Formula & Space group & Method & Solar absorptance at zero transmittance [%] \\
\hline
rhombohedral Ti$_{18}$Ga$_3$Ge$_5$Ir$_{12}$ & R3, no. 146 & ML-r2SCAN & 45.4 \\
monoclinic Sn$_5$TeO$_4$ & C2/m, no. 12 & ML-r2SCAN+rVV10 & 56.2 \\
orthorhombic Ca$_2$Pd$_5$Bi & Pbam, no. 55 & ML-r2SCAN & 42.2 \\
orthorhombic Sm$_3$Au$_2$Sn & Cmmm, no. 65 & ML-r2SCAN & 44.1 \\